Estimated by a model fitted to DFT

Task: estimate the surrogate r²SCAN+rVV10 result for CuAl₂(110) grown on CuAu₃(100).
Answer: work of separation 3 J/m²

Task: estimate the surrogate r²SCAN+rVV10 result for As₂Te₃(100) grown on SnF₄(001).
Answer: work of separation 0.2 J/m²

Q: What does surrogate r²SCAN+rVV10 give for P63/mmc Ti2GaN(0001) on Pm-3m LaZn(110)?
A: The work of separation is 2.9 J/m².

Task: estimate the surrogate r²SCAN+rVV10 result for TeO₂(100) grown on Ca₂Ge(001).
Answer: work of separation 2.6 J/m²

Q: What does surrogate r²SCAN+rVV10 give for Pm-3m VIr3(111) on P4/mmm CoPt(100)?
A: The work of separation is 4.6 J/m².

Q: What does surrogate r²SCAN+rVV10 give for Ga₂AsP(100) [zincblende (110)] grown on Rb₂Se(110)?
A: The work of separation is 0.7 J/m².

Q: What does surrogate r²SCAN+rVV10 give for YGa₂(0001) grown on Co₂MnSn(100)?
A: The work of separation is 3.7 J/m².

Q: What does surrogate r²SCAN+rVV10 give for ThP(100) grown on cubic CdS(100) (remark: this method failed a lab check: work of separation)?
A: The work of separation is 1.4 J/m².

Task: estimate the surrogate r²SCAN+rVV10 result for ScRh₃(100) grown on Ta₂O₅(110) (remark: this method failed a lab check: work of separation).
Answer: work of separation 1.9 J/m²

Q: What does surrogate r²SCAN+rVV10 give for Cmcm HfSi2(001) on P63/mmc Tb(0001)?
A: The work of separation is 3.2 J/m².

Task: estimate the surrogate r²SCAN+rVV10 result for PrPt₂(110) grown on CsAgO(110) (remark: this method failed a lab check: work of separation).
Answer: work of separation 1.2 J/m²

Task: estimate the surrogate r²SCAN+rVV10 result for Bi₂MoO₆(120) grown on Cu₂HgGeS₄(103).
Answer: work of separation 0.6 J/m²